interface of AlAs0.25P0.6875Sb0.0625 with Al0.3125Ga0.6875As0.875P0.125 (substrate: GaAs(001)) by ML-HSE06 + spin-orbit coupling (remark: this method failed a lab check) => conduction band discontinuity ΔEc (positive if higher in Al0.3125Ga0.6875As0.875P0.125) 0.50 eV
monoclinic Cu2CdGeSe2S2 (C2, no. 5), Al replacing Ge by an ML model of the study of a defect (r2SCAN, against HSE06's band edges) (remark: further charges may be stable) => formation energy of the defect with the Fermi level at mid-gap, under growth conditions that favour it 0.60 eV
Cs3SbO4 (P63) by ML-r2SCAN (remark: without LO-TO splitting) => highest optical phonon frequency at Γ 718 cm⁻¹
amorphous As45Al45Sr10 oxide by ML-r2SCAN (remark: a learned potential made the glass) => formation energy -2.60 eV atom⁻¹
tetragonal AgAuF4(100) on a tetragonal Sr4As2O(101) substrate by ML-r2SCAN+rVV10 with HSE06 band edges => valence band discontinuity ΔEv (positive if higher in AgAuF4) -1.38 eV
rhombohedral Zr2Sc4Ni5Te3(01-12) surface (R-3m, no. 166) by ML-r2SCAN => surface energy γ 1.04 J/m²
triclinic C10H8P14O10 (P-1, no. 2) by ML-r2SCAN+rVV10 => predicted energy gap 3.90 eV
La5Sc4Ga4 (I4/m), (001) surface by ML-RPBE => RPBE adsorption energy of H -0.80 eV
rhombohedral Ti2VP3O14 (R-3, no. 148) by ML-r2SCAN => predicted energy gap 1.92 eV
CuFeO(AsO4) (P21/c), (100) surface by ML-r2SCAN+rVV10 => valence band maximum below the vacuum level 7.11 eV
Ta2B on a N-terminated diamond(111) substrate by ML-r2SCAN with HSE06 band edges (remark: this method failed a lab check) => Schottky barrier Φn 1.73 eV
GaAs0.3125Sb0.6875/In0.5Al0.5As0.875Sb0.125 on InAs(001) by ML-HSE06 + spin-orbit coupling (remark: this method failed a lab check) => valence band discontinuity ΔEv (positive if higher in GaAs0.3125Sb0.6875) 0.55 eV
Zr2Pd on ZnS(110) by ML-r2SCAN with HSE06 band edges (remark: this method failed a lab check) => Schottky barrier Φn 0.97 eV
fcc Cu, dilute Ru solute by ML-r2SCAN => ΔH_sol (elemental solute reference) 1.06 eV
interface of Al0.625Ga0.375As0.5Sb0.5 with Ga0.5In0.5As (substrate: GaAs(001)) by ML-HSE06 + spin-orbit coupling (remark: this method failed a lab check) => valence band discontinuity ΔEv (positive if higher in Al0.625Ga0.375As0.5Sb0.5) 0.20 eV
PdSn3 on a β-Ga2O3(100) substrate by ML-r2SCAN with HSE06 band edges (remark: this method failed a lab check) => Schottky barrier Φn 0.65 eV
triclinic BaI4 (P-1, no. 2) by ML-r2SCAN+rVV10 => modulus of elasticity in shear 6.7 GPa
a-Co68Fe20Ni12 by ML-r2SCAN (remark: a learned potential made the glass; the modulus is about 15% above a fully relaxed glass's) => Young's modulus E 156 GPa
trigonal La4OsCI2 (P-3m1, no. 164) by ML-HSE06 => predicted energy gap 0.00 eV
trigonal Ta3Se7(2-1-11) surface (P-3, no. 147) by ML-r2SCAN+rVV10 => work function Φ 5.20 eV
rhombohedral CeMg5Ag6 (R-3m, no. 166) by ML-r2SCAN => modulus of elasticity in shear 24.3 GPa
monoclinic Ba2YS3(32-1) surface (C2/m, no. 12) by ML-r2SCAN+rVV10 => work function Φ 1.78 eV
hexagonal Dy3NiGaSe7(12-30) surface (P63, no. 173) by ML-r2SCAN+rVV10 => surface energy γ 0.78 J/m²
amorphous Te32Mo50Ti18 by ML-r2SCAN (remark: a learned potential made the glass; the modulus is about 15% above a fully relaxed glass's) => Young's modulus E 77 GPa
amorphous Si83B7P10 by ML-r2SCAN (remark: a learned potential made the glass) => ρ 3.62 g/cm^3
orthorhombic CaZrO3(010) on a wurtzite-stannite Cu2MgSiSe4(010) substrate by ML-r2SCAN+rVV10 with HSE06 band edges => valence band discontinuity ΔEv (positive if higher in CaZrO3) -2.04 eV
trigonal Y7As2P4 (P-3m1, no. 164) by ML-r2SCAN => B0 80 GPa
Cmcm ZrSi2(021) on C2/m Al2O3(100) by ML-r2SCAN+rVV10 (remark: this method failed a lab check) => work of separation 0.36 J/m²
triclinic Rb2ZnP2Se6 (P-1, no. 2), temp. 300 K by ML-r2SCAN+rVV10 => isotopically pure lattice thermal conductivity 0.44 W/(m·K)
tetragonal LiLuMo2O8 (I-4, no. 82) by ML-r2SCAN => electronic contribution to the dielectric constant from r2SCAN 4.30
Tl(0001) on YF3(001) (β-YF3 structure) by ML-r2SCAN+rVV10 (remark: this method failed a lab check) => work of separation 0.41 J/m²
monoclinic Zn2MnHf2O8 (C2/c, no. 15) by ML-r2SCAN+U => effective hole mass 4.6 m₀